glassy Sb₃₉Te₃₀S₃₁ by ML-r2SCAN (remark: a learned potential made the glass) → static dielectric constant 36.3
glassy Si₅₇H₁₉C₂₄ (ρ = 2.045 g/cm³) by ML-r2SCAN+rVV10 (remark: a learned potential made the glass) → Young's modulus 95 GPa